Estimated by a model fitted to DFT

ML-r²SCAN+rVV10 gives Cr(110)/Al$_2$SiO$_5$(101) (andalusite type) (remark: this method failed a lab check: a work of adhesion's change between two substrates) a work of separation of 1.63 J/m².
ML-r²SCAN+rVV10 predicts that a Bi2Se3(0001) (R-3m)/Ag2BaSnSe4(010) (I222) junction has a work of separation of 0.23 J/m².
ML-r²SCAN+rVV10 gives Na$_2$PtO$_2$(011) on top of CsCuO(100) a work of separation of 0.47 J/m².
ML-r²SCAN+rVV10 gives P21/c MoO2(10-1) on Im-3m Nb(111) a work of separation of 3.4 J/m².
ML-r²SCAN+rVV10 predicts that Cu(111) on top of cubic LaAlO$_3$(110) (remark: this method failed a lab check: work of separation) has a work of separation of 1.12 J/m².
ML-r²SCAN+rVV10 gives hexagonal Co(0001) on top of YH$_2$(110) a work of separation of 2.12 J/m².
ML-r²SCAN+rVV10 gives Hf$_2$Te(100) on top of HoS(100) a work of separation of 1.18 J/m².
ML-r²SCAN+rVV10 predicts that Fe(110) on top of AgCu$_2$PS$_4$(110) (remark: this method failed a lab check: work of separation) has a work of separation of 2.16 J/m².
ML-r²SCAN+rVV10 gives MgSe(100) on top of SnF$_3$(100) a work of separation of 0.53 J/m².
ML-r²SCAN+rVV10 predicts that I4/mmm TiGa3(001) on Fm-3m NaBr(100) (remark: this method failed a lab check: work of separation) has a work of separation of 0.42 J/m².
ML-r²SCAN+rVV10 predicts that Ti$_3$Se$_4$(10-10) on top of NiAl(110) has a work of separation of 1.42 J/m².
ML-r²SCAN+rVV10 gives Fm-3m Au(111) on Fd-3m Bi2Ir2O7(100) a work of separation of 1.08 J/m².